Values estimated by a neural network for materials that may not exist:

Within ML-r2SCAN, the (121) face of Tb3Pt2Ga9 intermetallic (Immm) is found to have a surface energy σ of 1.2 J m⁻².
Within ML-r2SCAN+rVV10, the potassium gallium selenide K4Ga2Se5 (P-1) is found to have a hole effective mass mh* of 4 mₑ.
bismuth(0001) in contact with O-terminated delafossite-structured PtCoO2(0001) was studied in ML-r2SCAN+rVV10 (remark: this method failed a lab check), where its work of separation (WoS) equals 1.6 J m⁻².
Substitutional Co on the Ca site in scheelite-type calcium selenate was studied in ML-HSE06 (remark: further charges may be stable), where its (1+/0) thermodynamic transition level above the valence band edge equals 0.9 eV.